Values estimated by a neural network for known or invented materials (not calculations).

With ML-r²SCAN, we obtain for melt-quenched amorphous (La₂O₃)₀.₆₃(In₂O₃)₀.₃₇ (remark: a learned potential made the glass) a zero-frequency dielectric constant of 22.2.

Calculations on amorphous Hf76Si16Zr8 oxide with ML-r²SCAN (remark: a learned potential made the glass) yield a zero-frequency dielectric constant of 16.4.